README: all listed values are machine-learned estimates of what the stated method would give and should not be cited as calculations or measurements. Some random noise has been added.

Going by ML-predicted r2SCAN, the energy of segregation (dopant at the optimal interface site minus dopant in the semiconductor) for interstitial Li at the interface of Gd5Si3 on Ge(111) (remark: an idealized interface) should be -0.6 eV.
Note on SiGe with Zn at a site normally held by Si sitting right next to the H interstitial: neutral-pair binding energy (positive when the pair is more stable than its separate neutral parts) with ML-predicted HSE06 is about 1.7 eV.
With ML-predicted HSE06, the pair binding energy (energy of the isolated neutral defects minus that of the neutral pair) for the W interstitial adjacent to the F interstitial in CdTe is 2.07 eV.
What does ML-predicted HSE06 give for the pairing energy (isolated neutral defects minus neutral pair, positive if bound) of a complex of Ge on a host lattice site and a single Li atom replacing C at nearest-neighbour separation in C (Fd-3m)? 4.1 eV.
For reference, the ML-predicted r2SCAN work of separation after relaxation for Al3Sc(111) deposited over Ti at an areal density of 3.5 nm^-2 on rhombohedral oxyfluoride-type YOF(0001) (remark: not checked against measurements) is 0.8 J/m2.
